Machine-learning estimates, not calculations

According to ML-hybrid DFT (HSE06), Ag<sub>Si</sub>–Hf<sub>Si</sub> in α-quartz silica (P3<sub>2</sub>21, no. 154) has a binding energy (positive if they attract) (Fermi level at mid-gap) of 0.42 eV.
At the estimated hybrid DFT (HSE06) level, indium-site hafnium paired with zinc-site potassium in InGaZnO₄ (IGZO) (P2/m, monoclinic) (compositionally ordered alloy) shows a binding energy (positive if they attract) (Fermi level at mid-gap) of 0.45 eV.
According to estimated hybrid DFT (HSE06), Ti<sub>Si</sub>–W<sub>Si</sub> in sinoite (disilicon dinitride oxide) has a binding energy (positive if they attract) (Ti_Si(0) + W_Si(+2) → Ti_Si–W_Si(+2)) of 0.23 eV.
At the ML-hybrid DFT (HSE06) level, Br on Te's site next to Mg on Zn's site in ZnTe (F-43m) shows a binding energy (positive if they attract) (between neutral defects) of 0.32 eV.
At the ML-predicted hybrid DFT (HSE06) level, Ag on Si's site next to Cl on Si's site in diamond cubic Si (Fd-3m) shows a binding energy (positive if they attract) (between neutral defects) of 3.05 eV.
According to ML-hybrid DFT (HSE06), Al on Ti's site next to interstitial Na in rutile TiO2 (P42/mnm) has a binding energy (positive if they attract) (Al_Ti(0) + Na_i(+1) → Al_Ti–Na_i(+1)) of 0.19 eV.
At the surrogate hybrid DFT (HSE06) level, B on Hf's site next to a vacancy of Hf in HfZrO4 (Pc) (an ordered alloy) shows a binding energy (positive if they attract) (B_Hf(-1) + v_Hf(-1) → B_Hf–v_Hf(-2)) of 0.85 eV.
At the ML-estimated hybrid DFT (HSE06) level, Li<sub>Ga</sub>–Mo<sub>Ga</sub> in monoclinic gallium oxide shows a binding energy (positive if they attract) (Li_Ga(-1) + Mo_Ga(+3) → Li_Ga–Mo_Ga(+2)) of 1.66 eV.
At the ML-estimated hybrid DFT (HSE06) level, Hf<sub>O</sub>–Lu<sub>Hf</sub> in HfO<sub>2</sub> (hafnium oxide) (Pca2<sub>1</sub>, no. 29) shows a binding energy (positive if they attract) (between neutral defects) of 3.8 eV.
According to ML-hybrid DFT (HSE06), Ga on Mg's site next to interstitial vanadium (V, which isn't a vacancy) in MgO (Fm-3m) has a binding energy (positive if they attract) (Ga_Mg(+1) + vanadium_i(+3) → Ga_Mg–vanadium_i(+4)) of -1.04 eV.
At the estimated hybrid DFT (HSE06) level, La<sub>Al</sub>–Sc<sub>Al</sub> in wurtzite aluminum nitride shows a binding energy (positive if they attract) (La_Al(0) + Sc_Al(0) + e⁻ → La_Al–Sc_Al(-1)) of 0.06 eV.
At the ML-predicted hybrid DFT (HSE06) level, Zn<sub>Ga</sub>–Zr<sub>Ga</sub> in cubic gallium arsenide shows a binding energy (positive if they attract) (between neutral defects) of 1.67 eV.
According to ML-hybrid DFT (HSE06), F on O's site next to In on Ce's site in ceria (CeO2) (Fm-3m) has a binding energy (positive if they attract) (F_O(+1) + In_Ce(-1) → F_O–In_Ce(0)) of 0.43 eV.
At the ML-hybrid DFT (HSE06) level, Sn<sub>Si</sub>–Ti<sub>Si</sub> in beta-silicon nitride shows a binding energy (positive if they attract) (Fermi level at the valence band's top) of -0.02 eV.
At the ML-predicted hybrid DFT (HSE06) level, Ta on Zn's site next to interstitial F in zinc-blende ZnSe (F-43m) shows a binding energy (positive if they attract) (Fermi level at the valence band's top) of 0.25 eV.
At the ML-estimated hybrid DFT (HSE06) level, O on S's site next to Y on W's site in 2H-WS2 (P63/mmc) shows a binding energy (positive if they attract) (between neutral defects) of 0.94 eV.